{"formula": "hexagonal CuAl2SbO6", "sg": "P63/mcm", "xc": "ML-r2SCAN meta-GGA", "width of the widest forbidden frequency range between phonon bands [cm⁻¹]": 14}
{"formula": "tetragonal MgGeTeO6", "sg": "P42nm", "xc": "ML-r2SCAN+U", "width of the widest forbidden frequency range between phonon bands [cm⁻¹]": 34}
{"formula": "monoclinic Cu(NH3)2Cl", "sg": "C2/c", "xc": "ML-r2SCAN+rVV10", "width of the widest forbidden frequency range between phonon bands [cm⁻¹]": 1472}
{"formula": "triclinic C2H7YO8S", "sg": "P-1", "xc": "ML-r2SCAN+rVV10", "width of the widest forbidden frequency range between phonon bands [cm⁻¹]": 1446}